# Machine-learning estimates for real and hypothetical materials (not calculations)

Compound, Space group, Case, Functional, Remark, Result
HfS2, R-3m, Pm on Hf's site, ML-r²SCAN+rVV10 with HSE06 band edges, further charges may be stable; 4f levels left out, (0/1−) charge transition level above the VBM 0.1 eV
orthorhombic lithium actinium plutonium nitride LiAcPu2N4, Cmcm, -, ML-r²SCAN, -, estimated energy band gap 0.1 eV
orthorhombic Cs4PdTe2S2, Cmmm, -, ML-DD-r²SCANH with spin-orbit coupling, -, estimated energy band gap 1.4 eV
monoclinic Ga(SO4)F, C2/c, -, ML-r²SCAN, -, high-frequency dielectric constant 2.6
interface between Re2P and GaSb(001), -, -, ML-r²SCAN, -, interface energy per unit area 1.4 J m-2
orthorhombic AlGa3Ge6N8, C2221, -, ML-r²SCAN, -, CBM effective mass 0.4 m₀
"InAs/GaAs0.5625Sb0.4375 heterojunction, coherently strained to (001)-oriented In0.1875Al0.8125As", -, -, ML-HSE06 + SOC, this method failed a lab check, VBM of InAs relative to GaAs0.5625Sb0.4375 -0.2 eV
tetragonal TeONa4, I4, oxygen-site nitrogen, ML-DD-RSH-CAM, further charges may be stable, (0/1−) charge transition level above the VBM 3.2 eV
two-layer PbAl2Te4, -, -, ML-r²SCAN+rVV10, this method failed a lab check, work of adhesion (Wad) 0.25 J m-2
tetragonal SrTe3O8, P42/m, -, ML-r²SCAN, -, static dielectric constant ε0 23
two-layer PbF4, -, -, ML-r²SCAN+rVV10, this method failed a lab check, work of adhesion (Wad) 0.44 J m-2
(001)-oriented tetragonal La-Sc-Sn compound LaScSn surface, I4/mmm, -, ML-r²SCAN, -, specific surface energy 0.6 J m-2
(HfO2)0.616(WO3)0.303(Y2O3)0.081 glass, -, -, ML-r²SCAN, a learned potential made the glass, εs 16
monoclinic Ti-Ni-Pd-Rh compound TiNi2Pd6Rh9, P21, -, ML-r²SCAN, -, incompressibility 222 GPa
trigonal BiRhTeO6, P-31c, absolute temperature 300 K, ML-r²SCAN, -, isotopically pure lattice thermal conductivity 7 W/(m K)
Hf0.8Y0.2O1.9 in contact with GaN, -, -, ML-r²SCAN with hybrid band edges, a learned potential made the glass; this method failed a lab check, CBM of Hf0.8Y0.2O1.9 relative to GaN 1.8 eV